PrO3 (space group Pm-3m, #221) was studied in ML-r2SCAN, where its root mean square (RMS) electron velocity on the Fermi surface equals 3.4 ×10⁵ m/s.